| formula | symmetry | system | functional | remark | result |
|---|---|---|---|---|---|
| PrLiSiO4 | I-4 | - | ML-r2SCAN meta-GGA | - | mean linear thermal expansion at 300 K 9.5 ppm/K |
| ZnRa2TeO6 | P-4 | - | ML-r2SCAN meta-GGA | - | bulk modulus 117 GPa |
| P4/n SrBr2(001) on I-42d CuInS2(101) | - | - | ML-r²SCAN+rVV10 with HSE06 band edges | - | valence offset (film less substrate) -1.94 eV |
| amorphous As23Ge50Se27 | - | - | ML-r²SCAN+rVV10 | a learned potential made the glass | Young's modulus 43.1 GPa |
| monolayer h-BN in contact with Tl(10-10) | - | - | ML-r²SCAN+rVV10 with HSE06 band edges | this method failed a lab check | electron barrier 2.29 eV |
| YZn(100) [Pm-3m] contact to Sb2Te3(0001) [R-3m] | - | - | ML-r²SCAN+rVV10 with HSE06 band edges | this method failed a lab check | electron barrier -0.14 eV |
| TiTaN | Pnma | (203) surface | ML-r2SCAN meta-GGA | - | surface energy 2.56 J/m² |
| Nb2FeNiLaCa2SrO12 | Cc | (010)-oriented surface | ML-r2SCAN meta-GGA | - | surface energy 1.24 J/m² |
| KVO3 (potassium metavanadate) | Pbcm | - | ML-r2SCAN meta-GGA | without LO-TO splitting | top optical phonon 998 cm⁻¹ |
| AlMgPO | Pna21 | - | ML-r²SCAN+rVV10 | - | shear modulus 41.8 GPa |
| Zr2SiSbSe2 (2L) | - | - | ML-r²SCAN+rVV10 | this method failed a lab check | work of separation 0.448 J/m² |
| maricite-type VMgAgO4 | - | Li substitutional on Mg (Li_Mg) | ML-HSE06 hybrid DFT | further charges may be stable | transition level above valence band (0/-1) 0.43 eV |
| Fe(110) deposited on Y2Si2O7(110) | - | - | ML-r²SCAN+rVV10 with HSE06 band edges | - | electron barrier 2.20 eV |
| Mg3Sc6U2Tl4Sn3O26 | R-3 | - | ML-r2SCAN meta-GGA | - | electronic permittivity by r2SCAN 4.30 |
| Ba4Ge2AuO9 | P1 | N substitutional on O (N_O) | an ML model of the study of a defect (r²SCAN, against HSE06's band edges) | further charges may be stable | defect's formation energy in mid-gap, under the growth that favours it 3.50 eV |
| V4CdO8 | Immm | - | ML-r²SCAN+U | - | mean electron mass 4.8 electron masses |
| amorphous Sb20Ga7S73 | - | - | ML-r²SCAN+D3 | a learned potential made the glass | formation energy -0.15 eV/atom |
| ScCoB2O6 | C2/c | - | ML-r²SCAN+U | - | bulk modulus 227 GPa |
| amorphous Si67Fe22B11 oxynitride with 38% N | - | - | ML-r2SCAN meta-GGA | a learned potential made the glass | static dielectric constant 6.74 |
| K3Na(TeO4)2 | P-3m1 | - | ML-r2SCAN meta-GGA | - | electronic permittivity 2.59 |
| Mg2Ag8Au | C2/m | - | ML-r2SCAN meta-GGA | - | energy of formation -0.11 eV per atom |
| ZrSiO4 (zirconium orthosilicate) | I41/a | Li in an interstitial position (Li_i) | an ML model of the study of a defect (r²SCAN, against HSE06's band edges) | further charges may be stable | defect's formation energy in mid-gap, under the growth that favours it 0.66 eV |
| Rh6Ni5Ga | Immm | - | ML-r2SCAN meta-GGA | - | energy of formation -0.08 eV per atom |
| Ga4In8Na3Ge3Sb9 | Cmc21 | - | ML-r²SCAN+rVV10 | - | bulk modulus 43.5 GPa |
| GaPtPd | P21/m | - | ML-r2SCAN meta-GGA | - | estimated band gap 0.00 eV |
| Au5Pd6Sn6Ba2 | Cm | - | ML-r2SCAN meta-GGA | - | resistivity at 300 K 40.0 μΩ cm |
| Rh in Co at 550 K | - | - | ML-r2SCAN meta-GGA | - | free energy of segregation to grain boundaries -0.23 eV |
| URa2S6 | P42/nmc | - | ML-r²SCAN+rVV10 | - | energy of formation -1.78 eV per atom |
| LiBe2InSe4 | Pc | - | ML-r2SCAN meta-GGA | - | electronic permittivity by r2SCAN 5.70 |
| KNbO3/BaSn0.5Ge0.5O3 on PbSn0.5Ti0.5O3(001) | - | - | an ML model of a dielectric-dependent hybrid+SOC | this method failed a lab check | hole barrier from the first layer into the second 0.15 eV |
| InLa3S6 | Cmc21 | S vacancy defect (Vac_S) | ML-DD-RSH-CAM | further charges may be stable | transition level above valence band (+1/0) 3.11 eV |
| Ca0.7Lu0.3O1.15/4H-SiC | - | - | ML-r²SCAN with hybrid band edges | a learned potential made the glass; this method failed a lab check | electron barrier -0.54 eV |